Estimates for ideal, clean interfaces

formula & theory & remark & interfacial work of separation [J m-2] \\
\hline
Fm-3m YH2(111) on C2/m NbAs2(001) & estimated r2SCAN+rVV10 & - & 2.3 \\
Sr₂Ta₂O₇(010)/AlP(100) & estimated r2SCAN+rVV10 & - & 1.1 \\
SrSn(010)/cubic ZrO₂(110) & estimated r2SCAN+rVV10 & this method failed a lab check: work of separation & 1.3 \\
Mg₃NF₃(100)/ZrOS(100) & estimated r2SCAN+rVV10 & - & 1.8 \\